- VZn6As3O13 (space group P21/c, #14): ML-r2SCAN+U (remark: without LO-TO splitting) maximum zone-center phonon frequency (no LO-TO splitting) 881 cm^-1
- vacancy-ordered double perovskite cesium titanium(IV) bromide: ML-r2SCAN+rVV10 (remark: without LO-TO splitting) maximum zone-center phonon frequency (no LO-TO splitting) 256 cm^-1